| Compound | Space group | Functional | G [GPa] |
|---|---|---|---|
| cubic CeTa5Sn3Se12 | Fm-3m | ML-r2SCAN meta-GGA | 26.8 |
| Pd2Sn8Sb | P1 | ML-r2SCAN meta-GGA | 19.5 |
| trigonal K3Mg2ICl6 | P3m1 | ML-r²SCAN+rVV10 | 11.5 |
| orthorhombic BaAgB2 | Pmmn | ML-r2SCAN meta-GGA | 27.5 |